# Values estimated by a neural network for possibly hypothetical materials

MoLu3Rb3P3O16 (space group P2/c, #13) was studied in ML-r2SCAN+U, where its lattice vibrational free energy at 298 K equals 42 meV per atom.
Within ML-r2SCAN + spin-orbit coupling, Be2Ca2LiP3 (space group P63/mmc, #194) is found to have a r2SCAN band gap with spin-orbit coupling of 0.86 eV.
CuLaMgS3 (space group Pnma, #62) was studied in ML-DFT (r2SCAN), where its polaronic hole mass equals 1.61 m_0.
PtRhMgSc (space group F-43m, #216) was studied in ML-DFT (r2SCAN), where its C_abs/V of a small sphere in water (700–1350 nm) equals 4.50 μm²/μm³.
TaTi3N (space group C2/m, #12) was studied in ML-DFT (r2SCAN), where its g(EF) equals 0.74 per eV per atom.
Within ML-r2SCAN + spin-orbit coupling, Rb2U3O20I4 (space group Pc, #7) is found to have a coefficient α of the SOC-induced valence-band spin splitting of 0.1011 eV Å.
Within ML-r2SCAN+rVV10, Cr2La11Sb4Te8 (space group R-3m, #166) is found to have a Debye characteristic temperature of 224 K.
Ge14H22O8P2S2 (space group P-1) was studied in ML-r2SCAN + spin-orbit coupling, where its conduction-electron spin splitting equals 0.0 meV.
CdGdCsSe3 (space group Cmcm, #63) was studied in ML-r2SCAN+rVV10, where its Weiss temperature equals -11 K.
Gd2SiO5 (space group Cmcm) was studied in ML-DFT (r2SCAN), where its predicted ∂Eg/∂(ln V) equals -3.15 eV.
lithium propionate (C3H5LiO2) (space group P21/c, #14) was studied in ML-r2SCAN+rVV10 shifted to the HSE06 gap, where its Abbe number Vd equals 67.
Mg8AuAg4 (space group Pmm2, #25) was studied in ML-DFT (r2SCAN), where its interband ε2 at 5 eV equals 1.85.